# Output of a DFT surrogate (not calculations)

With ML-HSE06 with spin–orbit coupling, we obtain for the interface of HgCdTe (62.5% Hg) with indium antimonide, (001) orientation, at the in-plane lattice constant of CdTe (remark: this method failed a lab check) a hole barrier from the first layer into the second of -0.29 eV.
With ML-r2SCAN, we obtain for the NbGe5 (103) surface in P4/mmm, #123 a surface energy of 0.78 J/m2.
Calculations on yttrium orthosilicate (001) with a tin(100) overlayer with ML-r²SCAN+rVV10 (remark: this method failed a lab check) yield a work of separation of 0.66 J/m².
Calculations on Sc5Sb3 in P6_3/mcm, #193 with ML-r²SCAN+rVV10 yield a shear modulus of 48.3 GPa.
Calculations on the Sr3CrWO8 (010) surface in Pca2_1, #29 with ML-r2SCAN yield an ionization energy of 3.38 eV.
With ML-HSE06, we obtain for AgHgBiTe3 in P6_3/mmc, #194 an estimated band gap of 0.15 eV.
Calculations on vacancy-mediated iron self-diffusion in tantalite (iron(II) tantalate) (ion charge: 2, path: the easiest) with ML-r²SCAN+U on a learned potential's paths yield a migration barrier of 1.51 eV.
Calculations on Nb2V4AgSn12 in P2_12_12_1, #19 with ML-HSE06 yield an estimated band gap of 0.00 eV.